Learned estimates of DFT results for real and hypothetical materials.

ML-r²SCAN gives Fe48Co10Hf17Zr25 metallic glass (remark: a learned potential made the glass) an average CN of 12.3.
ML-r²SCAN+rVV10 gives amorphous Hf65N35 at 1.719 g/cm³ (remark: a learned potential made the glass; the potential biases the coordination) an average CN of 7.2.
ML-r²SCAN+rVV10 gives a-Zn36As11Se48S5 (remark: a learned potential made the glass) an average CN of 3.5.
ML-r²SCAN+rVV10 gives amorphous Zn11Ag15Te45Se29 (remark: a learned potential made the glass) an average CN of 3.5.
ML-r²SCAN+rVV10 predicts that a-Ge33Sb23Se39Te5 (remark: a learned potential made the glass) has an average CN of 2.9.
ML-r²SCAN+rVV10 predicts that Si12In10Nb78 metallic glass (remark: a learned potential made the glass) has an average CN of 12.3.
ML-r²SCAN+rVV10 predicts that a-Ge34As24Se42 (remark: a learned potential made the glass) has an average CN of 2.9.
ML-r²SCAN+rVV10 gives amorphous In56Se17Ge27 (remark: a learned potential made the glass) an average CN of 4.4.
ML-r²SCAN+rVV10 predicts that a-Si11C75N6H8 (density 2.643 g/cm³) (remark: a learned potential made the glass; the potential biases the coordination) has an average CN of 3.4.
ML-r²SCAN+rVV10 gives a-Na47Se31S22 (remark: a learned potential made the glass) an average CN of 4.7.
ML-r²SCAN+rVV10 gives a-Si46Ga17S32Se5 (remark: a learned potential made the glass) an average CN of 3.4.
ML-r²SCAN+rVV10 gives amorphous Nb21Sb42Se31S6 (remark: a learned potential made the glass) an average CN of 4.1.
ML-r²SCAN predicts that Co51B22Fe12Nb15 metallic glass (remark: a learned potential made the glass) has an average CN of 12.0.
ML-r²SCAN gives Zr47B28Al25 metallic glass (remark: a learned potential made the glass) an average CN of 11.2.
ML-r²SCAN gives Fe54Ta26B20 metallic glass (remark: a learned potential made the glass) an average CN of 12.0.
ML-r²SCAN+rVV10 gives amorphous Si52H44C4 at 1.718 g/cm³ (remark: a learned potential made the glass; the potential biases the coordination) an average CN of 4.0.